Surrogate-model predictions

{"formula": "hexagonal NbN(10-10) on a cubic LiZn(100) substrate", "xc": "ML-estimated r2SCAN+rVV10", "W_sep [J/m²]": 1.7}
{"formula": "cubic CoSi2(111) on a WC-type ZrTe(11-20) substrate", "xc": "ML-estimated r2SCAN+rVV10", "W_sep [J/m²]": 2.18}
{"formula": "Pm-3m ScAl3(110) on P4/mmm CuAu(110)", "xc": "ML-estimated r2SCAN+rVV10", "W_sep [J/m²]": 2.9}
{"formula": "Pna21 CdP2(010) on Fm-3m Li2Te(110)", "xc": "ML-estimated r2SCAN+rVV10", "W_sep [J/m²]": 0.47}
{"formula": "pyrite-type PdAs2(100) on an orthorhombic MoO3(100) substrate", "xc": "ML-estimated r2SCAN+rVV10", "remark": "this method failed a lab check: work of separation", "W_sep [J/m²]": 0.46}
{"formula": "orthorhombic Cu3Sn(021) on a hexagonal NdGa2(0001) substrate", "xc": "ML-estimated r2SCAN+rVV10", "W_sep [J/m²]": 2.42}
{"formula": "cubic PbSe(110) on a cubic GeTe(110) substrate", "xc": "ML-estimated r2SCAN+rVV10", "W_sep [J/m²]": 0.88}
{"formula": "Cmcm CaAg(001) on Pm-3m LaMg(100)", "xc": "ML-estimated r2SCAN+rVV10", "W_sep [J/m²]": 1.32}
{"formula": "hexagonal Ta3AlC2(0001) on a tetragonal Hf3Te2(001) substrate", "xc": "ML-estimated r2SCAN+rVV10", "W_sep [J/m²]": 1.71}
{"formula": "marcasite-type NiSb2(010) on a cubic MgAu(110) substrate", "xc": "ML-estimated r2SCAN+rVV10", "W_sep [J/m²]": 1.3}
{"formula": "In(101)–CeO2(110) interface", "xc": "ML-estimated r2SCAN+rVV10", "remark": "this method failed a lab check: a work of adhesion's change between two substrates", "W_sep [J/m²]": 1.28}
{"formula": "tetragonal Rb2HgO2(001) on an orthorhombic PtGeSe(010) substrate", "xc": "ML-estimated r2SCAN+rVV10", "W_sep [J/m²]": 0.29}
{"formula": "tetragonal Co2B(101) on a tetragonal ZnF2(100) substrate", "xc": "ML-estimated r2SCAN+rVV10", "remark": "this method failed a lab check: work of separation", "W_sep [J/m²]": 0.99}
{"formula": "orthorhombic PtGe(001) on a cubic Nb3Ge(100) substrate", "xc": "ML-estimated r2SCAN+rVV10", "W_sep [J/m²]": 3.45}
{"formula": "orthorhombic TcP3(100) on an orthorhombic AlGaN2(010) [wurtzite (10-10)] substrate", "xc": "ML-estimated r2SCAN+rVV10", "W_sep [J/m²]": 2.51}
{"formula": "L12 ThRh3(100) on a rhombohedral Ni3S2(10-11) substrate", "xc": "ML-estimated r2SCAN+rVV10", "W_sep [J/m²]": 3.3}